A fitted model's guesses for known or invented materials (not first-principles results)

We ran ML-r²SCAN+rVV10 on Hf2TiIn2Se3S6 (space group P21) and found that its mean lattice thermal conductivity with one isotope of each element at 300 K by the Boltzmann equation in r2SCAN is 2.2 W/(m K).
When Ca2MgTiO5 (space group Ima2) is calculated with ML-r²SCAN, the mean lattice thermal conductivity with one isotope of each element at 300 K by the Boltzmann equation in r2SCAN is 3 W/(m K).
We ran ML-r²SCAN on C18H20O8P2Pb (space group C2) (at 300 K) and found that its isotopically pure lattice thermal conductivity is 1.0 W/(m K).
We ran ML-r²SCAN on CaSn(CO3)2 (space group R-3) (at 300 K) and found that its isotopically pure lattice thermal conductivity is 2.0 W/(m K).
We ran ML-r²SCAN on Ag2HgSnTeS3 (space group Cm) and found that its mean lattice thermal conductivity with one isotope of each element at 300 K by the Boltzmann equation in r2SCAN is 0.4 W/(m K).
We ran ML-r²SCAN on AcSnSbO6 (space group P-31c) (at 300 K) and found that its isotopically pure lattice thermal conductivity is 8 W/(m K).
When Al2SnS (space group Pna21) (temperature: 300) is calculated with ML-r²SCAN, the mean lattice thermal conductivity with one isotope of each element at 300 K by the Boltzmann equation in r2SCAN is 8 W/(m K).
We ran ML-r²SCAN on InGaMoO6 (space group P-31c) (at 300 K) and found that its isotopically pure lattice thermal conductivity is 5 W/(m K).
We ran ML-r²SCAN on YGePO6 (space group P-31c) and found that its mean lattice thermal conductivity with one isotope of each element at 300 K by the Boltzmann equation in r2SCAN is 14 W/(m K).
When Mg9Sb2As2N2 (space group R3) (at 300 K) is calculated with ML-r²SCAN, the isotopically pure lattice thermal conductivity is 4 W/(m K).
We ran ML-r²SCAN on YZn3P3 (space group P63/mmc) (temperature: 300) and found that its mean lattice thermal conductivity with one isotope of each element at 300 K by the Boltzmann equation in r2SCAN is 4 W/(m K).
When Na4Cd2As2P17 (space group R32) (temperature: 300) is calculated with ML-r²SCAN+rVV10, the mean lattice thermal conductivity with one isotope of each element at 300 K by the Boltzmann equation in r2SCAN is 0.6 W/(m K).